Properties predicted by machine learning for materials that may not exist (not first-principles results):

Ba6ZrSc6In2Se18 (P1, #1), T/K = 300; ML-r²SCAN+rVV10; median speed (heat carriers) 1.67 km/s
Gd3SbO (Pm-3m, #221); ML-r²SCAN+U; Curie Weiss temperature 0 K
ordered Ba0.2Ca0.8S (I4/mmm, #139); ML-DFT (r2SCAN); density 2.98 g/cm³
La3Y4AsSe3S6 (P1, #1); ML-r²SCAN+rVV10; vibrational free energy (200 K) 7.5 meV/atom
HfNb3TlBi4As (Pm, #6); ML-r²SCAN+rVV10; interband ε2 (5 eV) 11.6
Na16HfZr7Te8O48 (P21/c, #14); ML-DFT (r2SCAN); hole polaron binding 378 meV
ZnCa4O5 (C2/m, #12); ML-r²SCAN+U and HSE06; strongest infrared line's intensity 1457 km/mol
MgFeGe(PO4)3 (R3c, #161); ML-r²SCAN+U shifted to the HSE06 gap; refractive index at long wavelengths 1.67
I(BF4)F (P4/n); ML-r²SCAN shifted to the HSE06 gap; efficiency of an ideal solar cell 0.5 μm thick by direct absorption 1.6 %
Y6Ga12CuMo6Ir8 (C2, #5); ML-DFT (r2SCAN); magnetisation 0.021 T
Cs2HfAs2O6 (C2/m, #12); ML-r²SCAN+rVV10; hole density of states mass 3.56 m_e
YSF (P4/nmm), at 300 K; ML-DFT (r2SCAN); lattice thermal conductivity 5.7 W/(m K)
CaSc2Pd3 (P4/mmm, #123); ML-DFT (r2SCAN); Poisson ratio 0.334
Ga2Ni2Pt2Au5 (Cmcm, #63); ML-DFT (r2SCAN); resistivity times mean free path along best axis 11.9 ×10⁻¹⁶ Ω m²
Ba3YAsO7 (I4mm, #107); ML-r²SCAN+U and HSE06; largest clamped film e31f 0.64 C/m²
AcMg2VN4 (Pmn21); ML-DFT (r2SCAN); lead of parallel spins over the best other order -4 meV per magnetic atom